Machine-learning estimates, not calculations

[ML-estimated r2SCAN+rVV10] Fm-3m NiSi2 (111)/I4/m Ti4O5 (101) junction: W_sep = 3.31 J m⁻²
[ML-estimated r2SCAN+rVV10] Fd-3m Ti2C (100)/I-42m Cu2CdSiTe4 (001) junction (remark: this method failed a lab check: work of separation): W_sep = 1.77 J m⁻²
[ML-estimated r2SCAN+rVV10] Pm-3m PaIr3(100) on R-3m AgScO2(01-12) (remark: this method failed a lab check: work of separation): W_sep = 2.17 J m⁻²
[ML-estimated r2SCAN+rVV10] Cmcm ScGe (010)/Pnnm CuSe2 (010) junction: W_sep = 1.78 J m⁻²
[ML-estimated r2SCAN+rVV10] P6_3/mcm Hf5Si3 (0001)/Pm-3m HfIr3 (100) junction: W_sep = 5.43 J m⁻²
[ML-estimated r2SCAN+rVV10] Pm-3m LaSn3 (110)/P-1 HfZrO4 (001) [baddeleyite (001)] junction (remark: this method failed a lab check: work of separation): W_sep = 1.03 J m⁻²
[ML-estimated r2SCAN+rVV10] I41/amd Mo2N(001) on F-43m AlSb(100) (remark: this method failed a lab check: work of separation): W_sep = 2.21 J m⁻²
[ML-estimated r2SCAN+rVV10] I-42d AgAlS2 (101)/Ia-3 Mg3P2 (110) junction: W_sep = 1.24 J m⁻²
[ML-estimated r2SCAN+rVV10] Cmce KO (110)/Fm-3m HoN (100) junction: W_sep = 0.71 J m⁻²
[ML-estimated r2SCAN+rVV10] I-42d AgInTe2 (110)/P2_13 RuSi (110) junction: W_sep = 1.63 J m⁻²
[ML-estimated r2SCAN+rVV10] Im-3m Cs(100) on Pa-3 ZnSe2(100) (remark: this method failed a lab check: work of separation): W_sep = 0.93 J m⁻²
[ML-estimated r2SCAN+rVV10] Pm-3m TaIr3 (100)/R-3m CdCN2 (11-20) junction (remark: this method failed a lab check: work of separation): W_sep = 2.2 J m⁻²
[ML-estimated r2SCAN+rVV10] CoAl (110)/corundum-structured In2O3 (0001) (remark: this method failed a lab check: a work of adhesion's change between two substrates): W_sep = 1.76 J m⁻²
[ML-estimated r2SCAN+rVV10] I4/mmm TiAl3(112) on R-3c NdAlO3(10-14) (remark: this method failed a lab check: work of separation): W_sep = 1.49 J m⁻²
[ML-estimated r2SCAN+rVV10] F-43m AlAs (111)A/R-3m RbLuSe2 (0001) junction: W_sep = 0.32 J m⁻²
[ML-estimated r2SCAN+rVV10] Fm-3m Co (111)/P6_3/mmc Li3As (10-11) junction (remark: this method failed a lab check: work of separation): W_sep = 1.61 J m⁻²